Properties predicted by machine learning for real and hypothetical materials (not calculations):

When Na$_3$CuNb$_4$O$_{12}$ in R3m, No. 160 is calculated with ML-HSE06, the high-frequency dielectric constant ε$_∞$ is 5.22.

When Ba$_2$AmTiO$_6$ in P4/mmm, No. 123 is calculated with ML-HSE06, the high-frequency dielectric constant ε$_∞$ is 5.07.

When RaSe$_2$ in C2/c, No. 15 is calculated with ML-r2SCAN, the high-frequency dielectric constant ε$_∞$ is 5.90.

When KRbMnI$_4$ in P2$_1$/m, No. 11 is calculated with ML-r2SCAN+U+rVV10 and HSE06, the high-frequency dielectric constant ε$_∞$ is 3.19.